Surrogate-model predictions

Compound, Space group, System, Method, Result
monoclinic HfO2, P21/c, Ba on Hf's site next to interstitial C, ML-estimated HSE06, E_B (neutral) 4.68 eV
4H-SiC, -, Ga_C-C_i complex, ML-estimated HSE06, energy gain upon Ga_C(0) + C_i(+1) → Ga_C–C_i(+1) 2.28 eV
cubic ZnSe, -, Cl_Se-Ti_Zn complex, ML-predicted HSE06, pair binding energy (Cl_Se(+1) + Ti_Zn(0) → Cl_Se–Ti_Zn(+1)) 0.38 eV
quartz-type GeO2, -, La occupying one Ge site with Zr at a site normally held by Ge as its nearest neighbour, ML-predicted HSE06, binding energy (attraction positive) for La_Ge(+2) + Zr_Ge(0) → La_Ge–Zr_Ge(+2) 0.55 eV
silicon, -, complex of an Al atom occupying a Si site and Li in place of one Si atom, estimated HSE06, binding energy (Fermi level at the conduction band's bottom) 0.24 eV
α-Al2O3, -, Ga_Al-La_Al complex, ML-HSE06, binding energy for Ga_Al(0) + La_Al(0) → Ga_Al–La_Al(0) 0.1 eV
monoclinic ZrO2, P21/c, Sc-on-Zr substitution immediately neighbouring Ag occupying one Zr site, ML-HSE06, equilibrium binding energy at mid-gap -0.41 eV
β-Si3N4, P63/m, Ti on Si's site next to interstitial K, ML-estimated HSE06, binding energy (positive if they attract) (Ti_Si(-2) + K_i(+1) → Ti_Si–K_i(-1)) 2 eV